DyPdSb (F-43m), Sb migration by the interstitial mechanism, path: the easiest
functional: ML-r²SCAN on a learned potential's paths
diffusion barrier: 0.9 eV

Sb₂Te₃ (C2/m), Teᵢ migration, path: the easiest
functional: ML-r²SCAN+rVV10 on a learned potential's paths
diffusion barrier: 0.2 eV

BeB₂O₄ (P1), migration of the oxygen vacancy, ion charge: 1, path: the easiest
functional: ML-r²SCAN on a learned potential's paths
diffusion barrier: 1.9 eV

ScFe4Be8 (I4/mmm), Sc migration by the vacancy mechanism, path: the easiest
functional: ML-r²SCAN on a learned potential's paths
diffusion barrier: 2.1 eV

Y₃CoN (Pm-3m), migration of the nitrogen vacancy, path: the easiest
functional: ML-r²SCAN on a learned potential's paths
diffusion barrier: 2.8 eV

C₈H₂₁NO₃Se (P-1), Hᵢ migration, ion charge: 2, path: the easiest
functional: ML-HSE06 on a learned potential's paths
diffusion barrier: 0.4 eV

TiRu₂C (C2), migration of the carbon vacancy, path: the easiest
functional: ML-r²SCAN on a learned potential's paths
diffusion barrier: 2.6 eV

Bi₄MgTe₇ (P-3m1), migration of the bismuth vacancy, ion charge: 2, path: the easiest
functional: ML-HSE06 on a learned potential's paths
diffusion barrier: 1.4 eV